Properties predicted by machine learning for materials that may not exist (not simulated directly)

Crystal & Method & Remark & Result \\
\hline
Zn$_x$Cd$_{1-x}$Se (x = 0.4375)/Al$_{0.5}$Ga$_{0.5}$As$_{0.375}$Sb$_{0.625}$ interface, pseudomorphic on InP(001) & ML-HSE06+SOC & this method failed a lab check & conduction band lineup (Al$_{0.5}$Ga$_{0.5}$As$_{0.375}$Sb$_{0.625}$ measured from Zn$_{0.4375}$Cd$_{0.5625}$Se) 0.9 eV \\
Si$_{1-x}$Ge$_x$ (x = 0.90625)/MgS$_{1-x}$Se$_x$ (x = 0.1875) interface, pseudomorphic on ZnSe(001) & ML-HSE06+SOC & this method failed a lab check & conduction band lineup (MgS$_{0.8125}$Se$_{0.1875}$ measured from Si$_{0.09375}$Ge$_{0.90625}$) 0.4 eV \\
Si$_{1-x}$Ge$_x$ (x = 0.6875)/Si$_{1-x}$Ge$_x$ (x = 0.0625) interface, pseudomorphic on GaAs(001) & ML-HSE06+SOC & this method failed a lab check & conduction band lineup (Si$_{0.9375}$Ge$_{0.0625}$ measured from Si$_{0.3125}$Ge$_{0.6875}$) -0.6 eV \\
In$_{0.1875}$Al$_{0.5625}$Ga$_{0.25}$N/In$_x$Ga$_{1-x}$N (x = 0.3125) interface, pseudomorphic on GaN(0001) & ML-HSE06+SOC & this method failed a lab check & conduction band lineup (In$_{0.3125}$Ga$_{0.6875}$N measured from In$_{0.1875}$Al$_{0.5625}$Ga$_{0.25}$N) -0.9 eV \\
In$_{0.4375}$Ga$_{0.5625}$As$_{0.5625}$P$_{0.4375}$/AlAs$_{1-x}$Sb$_x$ (x = 0.0625) interface, pseudomorphic on In$_{0.125}$Al$_{0.875}$Sb(001) & ML-HSE06+SOC & this method failed a lab check & conduction band lineup (AlAs$_{0.9375}$Sb$_{0.0625}$ measured from In$_{0.4375}$Ga$_{0.5625}$As$_{0.5625}$P$_{0.4375}$) 0.5 eV \\
In0.1875Al0.625Ga0.1875N/Mg0.1875Cd0.25Zn0.5625O on Al0.25Ga0.75N(0001) & ML-HSE06+SOC & this method failed a lab check & conduction band lineup (Mg$_{0.1875}$Cd$_{0.25}$Zn$_{0.5625}$O measured from In$_{0.1875}$Al$_{0.625}$Ga$_{0.1875}$N) -0.8 eV \\
GaAs/Al0.4375Ga0.5625As on ZnTe(001) & ML-HSE06+SOC & this method failed a lab check & conduction band lineup (Al$_{0.4375}$Ga$_{0.5625}$As measured from GaAs) 0.4 eV \\
Al$_{0.875}$Ga$_{0.125}$As$_{0.1875}$P$_{0.6875}$Sb$_{0.125}$/In$_{0.25}$Al$_{0.1875}$Ga$_{0.5625}$P interface, pseudomorphic on GaP(001) & ML-HSE06+SOC & this method failed a lab check & conduction band lineup (In$_{0.25}$Al$_{0.1875}$Ga$_{0.5625}$P measured from Al$_{0.875}$Ga$_{0.125}$As$_{0.1875}$P$_{0.6875}$Sb$_{0.125}$) 0.4 eV \\